Estimates for ideal, clean interfaces

formula  theory  remark  work of separation [J/m²]
film of cubic CoSi2 (111) on orthorhombic ScAlN2 (110) [wurtzite (10-10)]  surrogate r2SCAN+rVV10  this method failed a lab check: work of separation  1.9
Os (0001) bonded to Ca-terminated CaTiO3 (010) (orthorhombic perovskite type)  surrogate r2SCAN+rVV10  this method failed a lab check: a work of adhesion's change between two substrates  0.9
CuAu (101) bonded to YAlO3 (010) (orthorhombic perovskite type)  surrogate r2SCAN+rVV10  this method failed a lab check: a work of adhesion's change between two substrates  1.6
film of xenotime TbPO4 (100) on zircon-type ZrSiO4 (100)  surrogate r2SCAN+rVV10  -  2.1
film of kesterite Cu2ZnSnS4 (100) on orthorhombic V2MoO8 (010)  surrogate r2SCAN+rVV10  -  0.5
film of cubic CaSe (100) on cubic GaSb (100)  surrogate r2SCAN+rVV10  -  0.7
film of hexagonal TaB2 (10-11) on hexagonal SrAgP (0001)  surrogate r2SCAN+rVV10  this method failed a lab check: work of separation  1.5
Pbcn V2C(111) on P42/mnm MgSb2O6(001)  surrogate r2SCAN+rVV10  this method failed a lab check: work of separation  4.9